Surrogate-model predictions

formula; method; remark; result
Mo3Ga(100) deposited on AlTi4N3(0001); ML-predicted r²SCAN+rVV10; -; work of interfacial separation 5.03 J m-2
Pmmn Ag3Sn(001) on P63/mmc LiO(10-12); ML-predicted r²SCAN+rVV10; this method failed a lab check: work of separation; work of interfacial separation 1.14 J m-2
SrHg(111) deposited on TaIr3(111); ML-predicted r²SCAN+rVV10; -; work of interfacial separation 2.6 J m-2
ZrW2(100) deposited on Ti3AlC2(0001); ML-predicted r²SCAN+rVV10; -; work of interfacial separation 4.23 J m-2
Fm-3m TiN(100) on P63/mmc Ti2AlN(0001); ML-predicted r²SCAN+rVV10; -; work of interfacial separation 3.18 J m-2
VN(100) deposited on BaAg5(0001); ML-predicted r²SCAN+rVV10; -; work of interfacial separation 1.31 J m-2
Pm-3m TiRe(110) on C2/m BiSe2(100); ML-predicted r²SCAN+rVV10; this method failed a lab check: work of separation; work of interfacial separation 3.16 J m-2
film of Na(110) on Ga2O3(010) (β-gallia structure); ML-predicted r²SCAN+rVV10; this method failed a lab check: a work of adhesion's change between two substrates; work of separation (WoS) 1.93 J m-2
TiN(001) on PbWO4(001) (scheelite structure); ML-predicted r²SCAN+rVV10; this method failed a lab check: a work of adhesion's change between two substrates; work of separation (WoS) 1.22 J m-2
Cu3Ge(100) deposited on Na2HgO2(110); ML-predicted r²SCAN+rVV10; this method failed a lab check: work of separation; work of interfacial separation 0.79 J m-2
ZrTe3(001) deposited on CaAg(001); ML-predicted r²SCAN+rVV10; -; work of interfacial separation 1.32 J m-2
P6/mmm ZrB2(11-20) on I41/amd TiO2(101); ML-predicted r²SCAN+rVV10; this method failed a lab check: work of separation; work of interfacial separation 2.05 J m-2